About these data: all values are estimated by a machine-learned model of the named method and are neither calculated nor measured. Some random noise has been added.

Question: For the Bi_Si substitutional defect sitting between the Ta2Si (CuAl2 type) film and the Si(001) surface (remark: an idealized interface), what is the bulk-to-interface transfer energy (dopant energy at the best interface site minus that in the semiconductor) in ML-DFT (r2SCAN)? Answer: -0.7 eV.
According to ML-DFT (r2SCAN), the interfacial dopant segregation energy for the Hf_i defect at the junction of Ta2B and Si(111) (remark: an idealized interface) equals -3.1 eV.
In ML-DFT (r2SCAN), the segregation energy per dopant atom associated with P occupying one Si site located at the Si(001)/Ni3Ge (Cu3Au type) boundary (remark: an idealized interface) is -0.8 eV.
ML-DFT (r2SCAN) | the Zr_i defect placed at the TiAl2-on-Si(110) interface (remark: an idealized interface) | segregation energy (minimum dopant energy over interface sites minus its energy within the semiconductor) | -1.4 eV
Question: For the AuAl2/SiGe(001) interface with a single Au interstitial (remark: an idealized interface), what is the segregation energy per atom (most stable interface position minus a position inside the semiconductor) in ML-DFT (r2SCAN)? Answer: about -2.97 eV.
For an extra Ag atom between lattice sites at the interface that Si(001) forms with Hf4CuSi4 (remark: an idealized interface), we find the ML-DFT (r2SCAN) segregation energy (final minus initial energy as the dopant leaves the semiconductor interior for the best interface site) to be about -2.5 eV.
Evaluating the bulk-to-interface segregation energy for one Be atom in place of a host Si atom at the buried interface of Sn-covered Si(110) (remark: an idealized interface) with ML-DFT (r2SCAN) gives -1.37 eV.
ML-DFT (r2SCAN) | C on the Si sublattice at the interface of TiIr3 on Si(001) (remark: an idealized interface) | segregation energy | about -0.5 eV
What does ML-DFT (r2SCAN) give for the best-site segregation energy of a single Be atom replacing Si where Ti3Pt5 meets Si(110) (remark: an idealized interface)? about -2.3 eV.
For interstitial Zr at the boundary between Si(001) and a film of a-Y2O3 (remark: an idealized interface; a learned potential made the glass), the interface segregation energy expected from ML-DFT (r2SCAN) is -2.0 eV.
The table lists the ML-DFT (r2SCAN) segregation energy for Bi on a host lattice site at the Nb3Au2/SiGe(110) interface (remark: an idealized interface) as -1.1 eV.
The ML-DFT (r2SCAN) number for the segregation energy of the Ta interstitial at the junction of CaGe and Si(001) (remark: an idealized interface) is -1.0 eV.
The ML-DFT (r2SCAN) value of the interface segregation energy for the Co interstitial at an interface site in the PdSi/Ge(001) stack (remark: an idealized interface) is -2.10 eV.
The ML-DFT (r2SCAN) data give the interfacial segregation energy (energy at the preferred interface site, taking the semiconductor interior as zero) for the Pt interstitial at the Si(110) face beneath a layer of Yb (fcc) (remark: an idealized interface) as about -3.19 eV.
System: the Cu/Ge(110) interface with an interstitial Pd atom (remark: an idealized interface); functional: ML-DFT (r2SCAN); segregation energy (final minus initial energy as the dopant leaves the semiconductor interior for the best interface site): -1.2 eV.
We consider substitutional Sb on the Si site at an interface site in the Sc/Si(001) stack (remark: an idealized interface), for which the ML-DFT (r2SCAN) segregation energy per atom (most stable interface position minus a position inside the semiconductor) is -1.0 eV.
The predicted segregation energy (negative when the best interface site is more stable than a site inside the semiconductor) for Al at an interstitial site at the Ge(110) face beneath a layer of Hf5Si3 (remark: an idealized interface), using ML-DFT (r2SCAN), is -2.7 eV.
In this work, the interfacial segregation energy for V (bcc) on Ge(001) with substitutional Sb at the interface (remark: an idealized interface) at the ML-DFT (r2SCAN) level is -1.4 eV.
